Machine-learning estimates, not calculations

With ML-predicted hybrid DFT (HSE06), we obtain for Be on Hf's site next to Sr on Hf's site in HfO2 (Pca21) (remark: shallow levels aren't counted) a transition level above valence band (-2/-4) of 2.23 eV.
Calculations on the complex formed by an oxygen-on-aluminum antisite defect and a hydrogen interstitial defect in theta-aluminium oxide with ML-estimated hybrid DFT (HSE06) (remark: shallow levels aren't counted) yield a transition level above valence band (+1/0) of 2.2 eV.
With estimated hybrid DFT (HSE06), we obtain for interstitial N next to interstitial Na in 3C-SiC (F-43m) a binding energy (positive if they attract) (N_i(+1) + Na_i(+1) → N_i–Na_i(+2)) of 0.03 eV.
With estimated DFT (r2SCAN), we obtain for diffusion of zirconium-site boron via zirconium vacancies in monoclinic zirconium oxide (#14) (q=-5) a migration barrier of 2.33 eV.
Calculations on the complex formed by arsenic replacing nitrogen and magnesium replacing aluminum in wurtzite aluminium nitride with ML-estimated hybrid DFT (HSE06) yield a binding energy (positive if they attract) (As_N(+3) + Mg_Al(0) + h⁺ → As_N–Mg_Al(+4)) of 2.75 eV.
Calculations on Mg on Al's site next to interstitial Na in rhombohedral LaAlO3 (R-3c) with ML-hybrid DFT (HSE06) yield a binding energy (positive if they attract) (Fermi level at the conduction band's bottom) of 0.28 eV.
Calculations on the complex formed by sulfur replacing nitrogen and a chromium interstitial defect in wurtzite gallium(III) nitride with ML-hybrid DFT (HSE06) yield a binding energy (positive if they attract) (S_N(+1) + Cr_i(+2) → S_N–Cr_i(+3)) of -1.21 eV.